| Crystal | Functional | Remark | n-type Schottky barrier [eV] |
|---|---|---|---|
| Fd-3m Bi2Ru2O7(111) on P4/nmm PrOI(001) | ML-r2SCAN+rVV10 with HSE06 band edges | this method failed a lab check; 4f levels left out | 1.2 |
| P63/mmc Ti2AlN(0001) on R-3m MgCN2(11-20) | ML-r2SCAN+rVV10 with HSE06 band edges | this method failed a lab check | 1.5 |
| Sr3P4(010) contacted by NdMg2(100) | ML-r2SCAN+rVV10 with HSE06 band edges | this method failed a lab check; 4f levels left out | 0.3 |
| ZnRh2O4(111) contacted by VRh3(100) | ML-r2SCAN+rVV10 with HSE06 band edges | this method failed a lab check | 1.0 |
| Ga2AsP(100) [zincblende (110)] contacted by Ni3Sn4(001), coincidence cell 4 | ML-r2SCAN+rVV10 with HSE06 band edges | this method failed a lab check | 1.2 |
| Pm-3m FeNi3(111) on Pm-3m ScF3(110) | ML-r2SCAN+rVV10 with HSE06 band edges | this method failed a lab check | 2.5 |
| Li2O(111) contacted by CoAl(110) | ML-r2SCAN+rVV10 with HSE06 band edges | this method failed a lab check | 5.2 |
| Mg3NF3(100) contacted by Mo3Ge(110) | ML-r2SCAN+rVV10 with HSE06 band edges | this method failed a lab check | 2.1 |
| AgAlSe2(101) contacted by ScSb(100), coincidence cell 4 | ML-r2SCAN+rVV10 with HSE06 band edges | this method failed a lab check | 0.9 |
| GaP(100) contacted by LuS(100) | ML-r2SCAN+rVV10 with HSE06 band edges | this method failed a lab check | 1.0 |
| RbHoO2(10-11) contacted by TiW(100) [bcc (100)] | ML-r2SCAN+rVV10 with HSE06 band edges | this method failed a lab check; 4f levels left out | 0.8 |
| Y3Al5O12(110) contacted by SrSn(010) | ML-r2SCAN+rVV10 with HSE06 band edges | this method failed a lab check | 1.5 |
| SnO(001) contacted by RuAl(100) | ML-r2SCAN+rVV10 with HSE06 band edges | this method failed a lab check | 0.0 |
| monoclinic Al2O3(100) contacted by Ta5Si3(110) | ML-r2SCAN+rVV10 with HSE06 band edges | this method failed a lab check | 1.8 |
| AlGaAs2(100) [zincblende (110)] contacted by RuAl(110), coincidence cell 2 | ML-r2SCAN+rVV10 with HSE06 band edges | this method failed a lab check | 0.7 |
| Si(100) contacted by HoRh(100) | ML-r2SCAN+rVV10 with HSE06 band edges | this method failed a lab check; 4f levels left out | 0.5 |